Rough figures, taken from calculations and perturbed at random

When the O_i defect adjacent to an extra H atom between lattice sites in Hf0.5Zr0.5O2 in hafnia's polar orthorhombic form, with Hf and Zr in alternate (001) planes is calculated with approximate HSE06, the defect-pair binding energy for H_i(-1) + O_i(-2) → H_i–O_i(-3) is 0.29 eV.